compound  theory  remark  estimated gap with tail states [eV]
amorphous Si77La23 oxynitride with 12% N  ML-hybrid DFT (HSE06)  a learned potential made the glass  4.89